Estimated by a model fitted to DFT

Within ML-predicted r²SCAN+rVV10, the Fd-3m LaRh2(100)/C222_1 Y3TaO7(010) interface (remark: this method failed a lab check: work of separation) is found to have a work of separation per unit area of 2.3 J m-2. Within ML-predicted r²SCAN+rVV10, the Pnma potassium sulfate (001)/Pnma strontium metatantalate (100) interface is found to have a work of separation per unit area of 0.84 J m-2. Within ML-predicted r²SCAN+rVV10, the P4_2/mnm iridium oxide (100)/Pm-3m YZn(110) interface is found to have a work of separation per unit area of 4.67 J m-2. Within ML-predicted r²SCAN+rVV10, Pm-3m PrMg(100) on Fm-3m PtIn2(111) is found to have a work of separation per unit area of 2.23 J m-2. the R-3 scandium chloride (0001)/P-3m1 magnesium iodide (0001) interface was studied in ML-predicted r²SCAN+rVV10, where its work of separation per unit area equals 0.17 J m-2. P21/m Ta2Se3(10-1) on I4/mcm Fe2B(001) was studied in ML-predicted r²SCAN+rVV10, where its work of separation per unit area equals 1.66 J m-2. the P6_3/mmc niobium gallium carbide (0001)/Pmmn Cu3Al(100) interface was studied in ML-predicted r²SCAN+rVV10, where its work of separation per unit area equals 4.18 J m-2. Within ML-predicted r²SCAN+rVV10, the R-3m KYS2(10-14)/P4mm barium titanate (210) interface is found to have a work of separation per unit area of 1.43 J m-2. chromium(110) bonded to corundum-type indium oxide (11−20) was studied in ML-predicted r²SCAN+rVV10 (remark: this method failed a lab check: a work of adhesion's change between two substrates), where its interface separation energy equals 3.43 J m-2. Within ML-predicted r²SCAN+rVV10, platinum(001) bonded to ditantalum silicide (101) (remark: this method has passed no lab check, and failed one on pairs that react) is found to have an interface separation energy of 5.34 J m-2. Within ML-predicted r²SCAN+rVV10, I41md NbP(001) on Pnma HfSi(110) is found to have a work of separation per unit area of 3.46 J m-2. Within ML-predicted r²SCAN+rVV10, the P6/mmm YCu5(10-10)/Pnma dicalcium silicate (100) interface (remark: this method failed a lab check: work of separation) is found to have a work of separation per unit area of 1.28 J m-2. P6/mmm AlB2(0001) on Fm-3m Cu(100) was studied in ML-predicted r²SCAN+rVV10, where its work of separation per unit area equals 3.44 J m-2. Fm-3m ScB12(110) on I-43m Pd16S7(110) was studied in ML-predicted r²SCAN+rVV10, where its work of separation per unit area equals 3.36 J m-2. Pnnm PtGe2(110) on R-3m TlBiS2(10-14) was studied in ML-predicted r²SCAN+rVV10 (remark: this method failed a lab check: work of separation), where its work of separation per unit area equals 0.75 J m-2. Within ML-predicted r²SCAN+rVV10, titanium(0001) bonded to hafnium silicate (101) (remark: this method failed a lab check: a work of adhesion's change between two substrates) is found to have an interface separation energy of 2.4 J m-2. Within ML-predicted r²SCAN+rVV10, the Pm-3m VIr3(110)/Pnma bismuth sulfide (100) interface (remark: this method failed a lab check: work of separation) is found to have a work of separation per unit area of 2.27 J m-2. Within ML-predicted r²SCAN+rVV10, the I4/mmm hafnium dihydride (112)/P4_2/mnm molybdenum dioxide (101) interface is found to have a work of separation per unit area of 2.84 J m-2. Within ML-predicted r²SCAN+rVV10, P63mc BeO(10-10) on P-3m1 BaMg2As2(0001) is found to have a work of separation per unit area of 0.83 J m-2. Within ML-predicted r²SCAN+rVV10, the R3m nickel(II) sulfide (02-21)/Pnma lanthanum yttrium oxide (100) interface (remark: this method failed a lab check: work of separation) is found to have a work of separation per unit area of 1.15 J m-2. Within ML-predicted r²SCAN+rVV10, Fm-3m InTe(110) on I-42m Cu2HgGeS4(110) (remark: this method failed a lab check: work of separation) is found to have a work of separation per unit area of 0.65 J m-2. the Pm-3m TiTc(100)/Pm-3m strontium titanate (100) interface was studied in ML-predicted r²SCAN+rVV10 (remark: this method failed a lab check: work of separation), where its work of separation per unit area equals 2.32 J m-2. Within ML-predicted r²SCAN+rVV10, the P6_3/mmc zirconium(10-11)/I4/mcm ditantalum boride (001) interface is found to have a work of separation per unit area of 4.33 J m-2. the Fm-3m lithium bromide (100)/P2_1/c lanthanum tantalate (100) interface was studied in ML-predicted r²SCAN+rVV10, where its work of separation per unit area equals 0.83 J m-2. the I4/mcm ditantalum silicide (101)/Pm-3m LuPd(100) interface was studied in ML-predicted r²SCAN+rVV10, where its work of separation per unit area equals 3.26 J m-2. Within ML-predicted r²SCAN+rVV10, C2/m Nb6C5(11-1) on P-3m1 MgO2H2(0001) (remark: this method failed a lab check: work of separation) is found to have a work of separation per unit area of 1.04 J m-2. Im-3m Nb(110) on P-6m2 MoC(10-11) was studied in ML-predicted r²SCAN+rVV10, where its work of separation per unit area equals 4.75 J m-2. the Fm-3m aluminum(110)/P2_13 rhodium silicide (110) interface was studied in ML-predicted r²SCAN+rVV10, where its work of separation per unit area equals 2.38 J m-2. Within ML-predicted r²SCAN+rVV10, the P6_3/mmc manganese arsenide (10-10)/I4/mmm Gd2BiO2(001) interface is found to have a work of separation per unit area of 2.19 J m-2. the C2/m cobalt monogermanide (001)/Pnnm copper diselenide (010) interface was studied in ML-predicted r²SCAN+rVV10, where its work of separation per unit area equals 2.05 J m-2. Within ML-predicted r²SCAN+rVV10, the I4/mcm diiron boride (101)/P-3m1 magnesium bromide (0001) interface (remark: this method failed a lab check: work of separation) is found to have a work of separation per unit area of 0.23 J m-2. the P4mm lead titanate (100)/P4/nmm lanthanum fluorosulfide (101) interface was studied in ML-predicted r²SCAN+rVV10, where its work of separation per unit area equals 1.27 J m-2.